{"formula": "Fm-3m Al(100) on P63/mmc Zr(0001)", "xc": "ML-r2SCAN+rVV10", "remark": "this method failed a lab check", "W_sep [J/m^2]": 3.5}
{"formula": "bismuth in copper at 550 K", "xc": "ML-r2SCAN", "grain-boundary segregation free energy ΔG_seg [eV]": -1.0}
{"formula": "C8H8Cl2N4Pd", "sg": "R3", "xc": "ML-HSE06", "estimated energy gap [eV]": 3.6}
{"formula": "Ga2Si2Ir5F5", "sg": "P3m1, trigonal", "xc": "ML-HSE06", "estimated energy gap [eV]": 0.1}
{"formula": "Ag2MgGeSe4", "sg": "I-4", "case": "Mg vacancy, in the growth that favours it most", "xc": "ML-r2SCAN with HSE06 band edges", "remark": "further charges may be stable", "defect formation enthalpy with the Fermi energy at midgap [eV]": 0.9}
{"formula": "strontium indium nitride SrIn2N2", "sg": "P6_3/mmc, hexagonal", "case": "V_N^0, in the nitrogen-rich limit", "xc": "ML-r2SCAN", "energy of formation [eV]": 1.7}
{"formula": "Os(0001) on CaZrO3(001) (orthorhombic perovskite structure)", "xc": "ML-r2SCAN+rVV10 with HSE06 band edges", "n-type barrier height [eV]": 2.1}
{"formula": "Ru3Co in contact with a-HfO2, interfacial oxygen 7 nm⁻²", "xc": "ML-r2SCAN", "remark": "a learned potential made the glass; this method failed a lab check", "EWF [eV]": 5.4}
{"formula": "Hf0.58La0.28Si0.14O1.049N0.541 glass", "xc": "ML-r2SCAN+rVV10", "remark": "a learned potential made the glass", "gravimetric density [g/cm3]": 7.8}
{"formula": "NaIF6", "sg": "R-3", "case": "(11-20) surface", "xc": "ML-r2SCAN", "VBM depth below vacuum [eV]": 8.2}
{"formula": "BaAg5(0001) on a NbAs(001) substrate", "xc": "ML-r2SCAN+rVV10", "remark": "this method failed a lab check", "W_sep [J/m^2]": 2.7}
{"formula": "lithium yttrium chloride LiYCl4", "sg": "I4_1/a, tetragonal", "xc": "ML-r2SCAN+rVV10", "mh [m_e]": 3.0}
{"formula": "CaGa2S4", "sg": "Fddd", "case": "interstitial Ni, in the growth that favours it most", "xc": "ML-r2SCAN with HSE06 band edges", "remark": "further charges may be stable", "defect formation enthalpy with the Fermi energy at midgap [eV]": 1.4}
{"formula": "In(101)/monolayer ZrS2 junction", "xc": "ML-r2SCAN+rVV10 with HSE06 band edges", "remark": "this method failed a lab check", "n-type barrier height [eV]": 0.3}
{"formula": "ErTaC2", "sg": "P63/mmc", "case": "neutral C vacancy, C-rich", "xc": "ML-r2SCAN", "energy of formation [eV]": 0.6}
{"formula": "Si4Re3S3", "sg": "Im-3m, cubic", "case": "(211) facet", "xc": "ML-r2SCAN+rVV10", "surface energy σ [J/m^2]": 1.6}
{"formula": "monolayer arsenene on Au(110)", "xc": "ML-r2SCAN+rVV10", "work of adhesion W_adh for rigid separation [J/m^2]": 1.0}
{"formula": "Ba5PtAs2O", "sg": "Cmc2_1, orthorhombic", "xc": "ML-r2SCAN+rVV10", "mh [m_e]": 0.9}
{"formula": "nitrogen in palladium at 650 K", "xc": "ML-r2SCAN", "grain-boundary segregation free energy ΔG_seg [eV]": -0.4}
{"formula": "AgAsS2", "sg": "Cc", "xc": "ML-HSE06", "clamped-ion dielectric permittivity ε(∞)": 7.7}
{"formula": "BaMg2Sb2(0001)/La2Hf2O7(110), lattice match 2", "xc": "ML-r2SCAN+rVV10 with HSE06 band edges", "VBO (BaMg2Sb2 relative to La2Hf2O7) [eV]": 3.8}
{"formula": "MnF2(110) on a Li3Sb(110) substrate", "xc": "ML-r2SCAN+rVV10", "remark": "this method failed a lab check", "W_sep [J/m^2]": 1.3}
{"formula": "Ce2Y2Ho3TaO13", "sg": "P2_1/c, monoclinic", "xc": "ML-r2SCAN", "electron effective mass [m_e]": 8}
{"formula": "TiB2 on top of ZnTe(001)", "xc": "ML-r2SCAN", "γ_int [J/m^2]": 2.3}